ML estimates for known or invented materials (not calculations).

formula, space group, functional, log moment slope with log volume
Nb₆Ni₁₀Ir₅Pt₃, P2/m, ML-r2SCAN, 5.21
K₂Li₂Cu₃F₁₀, I4/mmm, ML-r2SCAN, 0.04
CeNiAl, P-62m, ML-r2SCAN, 3.98
YMo6Si6, P6/mmm, ML-r2SCAN, 5.13